Surrogate-model predictions

Compound, Theory, Remark, Result
Immm V3B4(001) on Im-3m V(100), ML-estimated r²SCAN+rVV10, -, interface separation energy 7.1 J/m^2
hexagonal tungsten diselenide (0001) on top of cuprite cuprous oxide (110), ML-estimated r²SCAN+rVV10, -, interface separation energy 0.81 J/m^2
orthorhombic TiP2S6(100) on top of α-CdP2(100), ML-estimated r²SCAN+rVV10, -, interface separation energy 0.27 J/m^2
rhombohedral Ti5Al2C3(0001) on top of tetragonal zirconium trialuminide (101), ML-estimated r²SCAN+rVV10, -, interface separation energy 3.53 J/m^2
B2 TbMg(100) on top of tetragonal HfSiS(001), ML-estimated r²SCAN+rVV10, -, interface separation energy 1.89 J/m^2
cubic cobalt chromite (111) on top of cubic strontium fluoride (110), ML-estimated r²SCAN+rVV10, -, interface separation energy 1.06 J/m^2
film of lithium(110) on Zr-terminated strontium zirconate (101) (orthorhombic perovskite structure), ML-estimated r²SCAN+rVV10, this method failed a lab check: a work of adhesion's change between two substrates, work of interfacial separation per unit area 1.13 J/m^2
cubic cesium lead fluoride (100) on top of half-Heusler lithium zinc nitride (100), ML-estimated r²SCAN+rVV10, -, interface separation energy 0.97 J/m^2
cubic titanium carbide (100) on top of cubic iron monosilicide (100), ML-estimated r²SCAN+rVV10, this method failed a lab check: work of separation, interface separation energy 3.9 J/m^2
tetragonal PdHg(111) on top of orthorhombic ZrPtGe(100), ML-estimated r²SCAN+rVV10, -, interface separation energy 3.63 J/m^2
Chevrel-phase Mo3Te4(10-11) on top of δ-NbN(100), ML-estimated r²SCAN+rVV10, -, interface separation energy 1.22 J/m^2
film of cobalt(0001) on zinc oxide (10−10) (wurtzite structure), ML-estimated r²SCAN+rVV10, this method failed a lab check: a work of adhesion's change between two substrates, work of interfacial separation per unit area 1.76 J/m^2
orthorhombic disilicon dinitride oxide (110) on top of tetragonal potassium tetrafluoroaluminate (001), ML-estimated r²SCAN+rVV10, -, interface separation energy 1.12 J/m^2
Fm-3m YH2(111) on Im-3m Mo(100), ML-estimated r²SCAN+rVV10, -, interface separation energy 2.9 J/m^2
monoclinic alumina(100) on top of tetragonal lead chlorofluoride (001), ML-estimated r²SCAN+rVV10, -, interface separation energy 0.34 J/m^2
CsCl-type YbIn(111) on top of trirutile magnesium tantalate (101), ML-estimated r²SCAN+rVV10, this method failed a lab check: work of separation, interface separation energy 1.22 J/m^2
hexagonal zirconium(0001) on top of hexagonal Zr5Al3C(0001), ML-estimated r²SCAN+rVV10, -, interface separation energy 3.85 J/m^2
Fm-3m HfC(100) on P63/m Nb3Se4(10-10), ML-estimated r²SCAN+rVV10, -, interface separation energy 1.56 J/m^2
Pna21 CdP2(100) on F-43m SiGe(110), ML-estimated r²SCAN+rVV10, -, interface separation energy 1.33 J/m^2
film of osmium(0001) on lanthanum oxide (0001) (A-type sesquioxide structure), ML-estimated r²SCAN+rVV10, this method failed a lab check: a work of adhesion's change between two substrates, work of interfacial separation per unit area 1.19 J/m^2
Re(0001) on KCl(110) (rock salt structure), ML-estimated r²SCAN+rVV10, this method failed a lab check: a work of adhesion's change between two substrates, work of interfacial separation per unit area 0.45 J/m^2
orthorhombic Cu3Sn(100) on top of cubic thorium mononitride (100), ML-estimated r²SCAN+rVV10, -, interface separation energy 1.97 J/m^2
L12 NbIr3(111) on top of α-B6O(0001), ML-estimated r²SCAN+rVV10, this method failed a lab check: work of separation, interface separation energy 4.61 J/m^2
cubic Nb3Al2C(100) on top of orthorhombic germanium monosulfide (001), ML-estimated r²SCAN+rVV10, this method failed a lab check: work of separation, interface separation energy 1.79 J/m^2